Estimated by a model fitted to DFT

{"formula": "tetragonal SrTiO3", "sg": "I4/mcm", "case": "Be on Sr's site next to Na on Sr's site", "xc": "surrogate HSE06 hybrid DFT", "E_bind for (Be_Sr–Na_Sr)⁰ from Be_Sr⁺ + Na_Sr⁻ (energy released on pairing) [eV]": -0.04}
{"formula": "α-quartz SiO2", "sg": "P3221", "case": "V_O–N_i pair", "xc": "estimated HSE06 hybrid DFT", "remark": "shallow levels aren't counted", "(2+/+) defect level above the top of the valence band [eV]": 0.45}
{"formula": "monoclinic ZrO2", "sg": "P21/c", "case": "Lu on Zr's site next to interstitial Co", "xc": "ML-predicted HSE06 hybrid DFT", "E_bind for (Lu_Zr–Co_i)⁺ from Lu_Zr⁻ + Co_i²⁺ (energy released on pairing) [eV]": 0.59}
{"formula": "ZrSiO4", "sg": "I41/amd", "case": "Pt migration by the interstitial mechanism, zircon-type, charge 0", "xc": "ML-r2SCAN meta-GGA", "migration barrier [eV]": 0.58}
{"formula": "monoclinic HfO2", "case": "Al_Hf–Si_O pair", "xc": "ML-estimated HSE06 hybrid DFT", "remark": "shallow levels aren't counted", "(+/-) defect level above the top of the valence band [eV]": 3.51}
{"formula": "AlAs", "case": "C–vacancy pair moving on the As sublattice, -2 charge state", "xc": "estimated r2SCAN meta-GGA", "migration barrier [eV]": 2.56}
{"formula": "zircon-type HfSiO4", "case": "interstitial Ti (Ti_i) diffusion, neutral", "xc": "surrogate HSE06 hybrid DFT", "migration barrier [eV]": 0.8}
{"formula": "wurtzite ZnO", "sg": "P63mc", "case": "P on O's site next to Sc on Zn's site", "xc": "surrogate HSE06 hybrid DFT", "remark": "shallow levels aren't counted", "(4+/2+) defect level above the top of the valence band [eV]": 0.02}